Surrogate-model predictions

With estimated r2SCAN, we obtain for interstitial Hf atoms in charge state +2 in zinc-blende ZnSe a diffusion barrier of 1.47 eV. Calculations on F migration by the vacancy mechanism in CdTe in F-43m (zinc-blende, on Te's site, paired with a vacancy of Te, charge +3) with estimated r2SCAN yield a rate-limiting migration barrier of 1.36 eV. With ML-HSE06, we obtain for S migration by the vacancy mechanism in ZrSiO4 in I41/amd (zircon-type, on O's site, paired with a vacancy of O, charge +2) a migration barrier of 2.37 eV. With ML-predicted HSE06, we obtain for Hf interstitial in charge state +1 in zinc-blende BAs a migration barrier of 2.96 eV. With estimated r2SCAN, we obtain for interstitial strontium diffusion in ZrO2 in P42/nmc (tetragonal, charge +2) a long-range migration barrier of 2 eV. Calculations on diffusing Cu interstitials, q = +2 in θ-Al2O3 with surrogate r2SCAN yield a migration barrier of 0.34 eV. Calculations on the +2 state of interstitial Ni atoms in AlAs (zinc-blende) with ML-estimated r2SCAN yield a migration barrier of 0.78 eV. Calculations on Nb interstitial with charge 0 in rock-salt MgO with ML-HSE06 yield an activation energy for migration of 0.85 eV. Calculations on vacancy-mediated Ba_Si (V_Si partner) with charge -4 in SiC in F-43m (3C) with ML-estimated r2SCAN yield a rate-limiting migration barrier of 4.46 eV. Calculations on migration of interstitial Bi in HfSiO4 in I41/amd (zircon-type, charge +1) with ML-r2SCAN yield a rate-limiting migration barrier of 0.48 eV. With ML-predicted HSE06, we obtain for mobile interstitial F with charge +1 in ZnO in P63mc (wurtzite) a migration barrier of 1.83 eV. Calculations on C_int in the 0 charge state in AlN (wurtzite) with ML-r2SCAN yield a migration barrier of 1.73 eV. With surrogate r2SCAN, we obtain for Ga_N + V_N complex in the +1 charge state in β-Si3N4 a migration enthalpy of 4.33 eV. Calculations on the Cd_Hf-V_Hf pair carrying total charge -6 in polar orthorhombic HfO2 with ML-estimated HSE06 yield a migration enthalpy of 2.41 eV. With surrogate HSE06, we obtain for vacancy-mediated Nb_Ca (V_Ca partner) [+1] in fluorite CaF2 a diffusion barrier of 2.9 eV. With ML-estimated HSE06, we obtain for vanadium hopping between interstitial positions in ordered crystalline IGZO in No. 10 (q = +4) a migration barrier of 1.54 eV. Calculations on Se_O + V_O complex carrying total charge +2 in SiO2 (α-quartz) with estimated HSE06 yield a migration barrier of 3.83 eV. Calculations on W migration by the interstitial mechanism in Cu2O in Pn-3m (cuprite, charge +4) with estimated HSE06 yield an energy barrier for diffusion (excluding formation) of 1.32 eV. With ML-r2SCAN, we obtain for vacancy-assisted I on O sites (with V_O), q = +3 in rutile GeO2 a long-range migration barrier of 2.81 eV. With surrogate r²SCAN, we obtain for vanadium migration by the interstitial mechanism in ZnS in F-43m (zinc-blende, charge +2) a migration barrier of 1.19 eV. Calculations on C on interstitial sites with charge -2 in Y3Al5O12 (garnet) with surrogate r2SCAN yield a diffusion barrier of 1.23 eV. With surrogate r2SCAN, we obtain for mobile interstitial Ba, q = +2 in SiGe (ordered zinc-blende) a rate-limiting migration barrier of 1.47 eV. Calculations on the +3 state of interstitial Br atoms in In2O3 in Ia-3 (bixbyite) with surrogate r2SCAN yield a hopping barrier for long-range diffusion of 1.49 eV. Calculations on S interstitial carrying total charge -2 in YOF (rhombohedral) with estimated r2SCAN yield an energy barrier for diffusion (excluding formation) of 1.65 eV. With ML-estimated r2SCAN, we obtain for Lu_int^+3 in wurtzite GaN a migration barrier of 1.49 eV. Calculations on Cl_O with a neighbouring V_O carrying total charge +3 in La2O3 (hexagonal) with ML-r2SCAN yield an energy barrier for diffusion (excluding formation) of 1.39 eV. Calculations on diffusing Sb interstitials in charge state -1 in Si in Fd-3m (diamond-cubic) with ML-estimated r2SCAN yield a kinetic barrier to long-range diffusion of 0.86 eV. Calculations on interstitial Si carrying total charge 0 in GaP (zinc-blende) with ML-estimated r2SCAN yield a hopping barrier for long-range diffusion of 0.79 eV. With ML-estimated HSE06, we obtain for N_i [+1] in ZnTe (zinc-blende) a kinetic barrier to long-range diffusion of 0.95 eV. With ML-HSE06, we obtain for Ar_int in charge state 0 in HfZrO4 in Pc (ordered ferroelectric) a migration barrier of 1.47 eV. With ML-estimated HSE06, we obtain for interstitial Ni diffusion in TiO2 in I41/amd (anatase, charge +4) a migration energy of 1.16 eV. Calculations on Na migration by the interstitial mechanism in Y2O3 in Ia-3 (bixbyite, charge +1) with ML-predicted HSE06 yield a migration barrier of 1.32 eV.